Machine-learning estimates, not calculations

diplatinum silicide (101) [I4/mmm]/scandium monotelluride (10-10) [P6_3/mmc]
functional: surrogate r2SCAN+rVV10
ideal work of separation (W_sep): 1.36 J/m²

barium selenide (100) [Fm-3m]/Ca3PN(100) [Pm-3m]
functional: surrogate r2SCAN+rVV10
ideal work of separation (W_sep): 0.77 J/m²

P63/mmc Er(0001) on Fm-3m YSe(100)
functional: surrogate r2SCAN+rVV10
ideal work of separation (W_sep): 1.54 J/m²

FeCo(110) [Pm-3m]/strontium zirconate (010) [Pnma]
functional: surrogate r2SCAN+rVV10
remark: this method failed a lab check: work of separation
ideal work of separation (W_sep): 1.51 J/m²

nickel monosilicide (001) [Pnma]/dysprosium(10-11) [P6_3/mmc]
functional: surrogate r2SCAN+rVV10
ideal work of separation (W_sep): 3.44 J/m²

TiRe(100) [Pm-3m]/arsenic telluride (001) [C2/m]
functional: surrogate r2SCAN+rVV10
remark: this method failed a lab check: work of separation
ideal work of separation (W_sep): 3.35 J/m²

yttrium tantalate (001) [P2/c]/bismuth tantalate (010) [Pnna]
functional: surrogate r2SCAN+rVV10
ideal work of separation (W_sep): 0.53 J/m²

indium oxide (11−20) (corundum structure)/iridium(001) interface
functional: surrogate r2SCAN+rVV10
remark: this method failed a lab check: a work of adhesion's change between two substrates
separation work: 2.09 J/m²

tantalum monoboride (010) [Cmcm]/barium telluride (100) [Fm-3m]
functional: surrogate r2SCAN+rVV10
remark: this method failed a lab check: work of separation
ideal work of separation (W_sep): 1.48 J/m²

MoSi-terminated trimolybdenum silicide (001) (A15 structure)/vanadium(110) interface
functional: surrogate r2SCAN+rVV10
remark: this method has passed no lab check, and failed one on pairs that react
separation work: 5 J/m²

Fm-3m Pt(111) on Cmcm ZrSi(001)
functional: surrogate r2SCAN+rVV10
ideal work of separation (W_sep): 4.72 J/m²

titanium monosilicide (210) [Pnma]/lithium(100) [Im-3m]
functional: surrogate r2SCAN+rVV10
ideal work of separation (W_sep): 1.58 J/m²